compound & space group & method & cohesive energy with spin-orbit coupling [eV/atom] \\
\hline
MgCuBi & F-43m & ML-r2SCAN meta-GGA & 2.57 \\
LaCoSbO$_6$ & P312, #149 & ML-r2SCAN meta-GGA & 5.20 \\
Au$_6$Zn$_2$As & C2/m, #12 & ML-r2SCAN meta-GGA & 3.07 \\
TcTe$_2$S$_6$ & C2/m, #12 & ML-r2SCAN+rVV10 & 3.36 \\
CsTl(TaO$_3$)$_2$ & C2/c, #15 & ML-r2SCAN meta-GGA & 6.04 \\
CuSi$_3$Ni$_2$Pt$_6$ & I$\bar{4}$, #82 & ML-r2SCAN meta-GGA & 5.36 \\
TaZr & C2/m & ML-r2SCAN meta-GGA & 6.50 \\
Y2IPt3Si4 & P-4m2 & ML-r2SCAN meta-GGA & 5.38 \\
Al$_7$Zn$_3$AgSe$_{14}$ & Cmcm, #63 & ML-r2SCAN meta-GGA & 3.58 \\
Fe$_5$Ge$_5$As$_6$Se$_4$ & Cmce, #64 & ML-r2SCAN meta-GGA & 3.58 \\
V$_2$Sn$_3$ & P$\bar{4}$c2, #116 & ML-r2SCAN meta-GGA & 3.66 \\
Mg2Pt4ZnIn3 & P-4m2 & ML-r2SCAN meta-GGA & 3.76 \\
MgMnHfSe$_4$ & Imma, #74 & ML-r2SCAN meta-GGA & 4.25 \\
AlVW & Pmmm & ML-r2SCAN meta-GGA & 5.35 \\
VWSi$_2$ & Cmmm, #65 & ML-r2SCAN meta-GGA & 5.71 \\
AcCuZnAs$_2$ & C2/m, #12 & ML-r2SCAN meta-GGA & 3.73 \\
Al2MnIr2CuSi2 & P-4m2 & ML-r2SCAN meta-GGA & 5.08 \\
SrSn$_2$S$_3$ & Pmc2$_1$, #26 & ML-r2SCAN+rVV10 & 4.05 \\
Cu$_2$ZrTeSe$_2$ & C2/m, #12 & ML-r2SCAN meta-GGA & 4.17 \\
ZrInCo$_2$Ru$_5$Rh & P$\bar{3}$m1, #164 & ML-r2SCAN meta-GGA & 5.36 \\
K$_5$BSe$_4$ & Immm, #71 & ML-r2SCAN meta-GGA & 3.08 \\
Rb$_5$Mg$_2$Ti$_2$InPb$_{10}$ & P6$_3$, #173 & ML-r2SCAN meta-GGA & 2.18 \\
Ir$_3$Mo$_8$ & C2/m, #12 & ML-r2SCAN meta-GGA & 6.06 \\
YSrInSn & F$\bar{4}$3m, #216 & ML-r2SCAN meta-GGA & 3.41 \\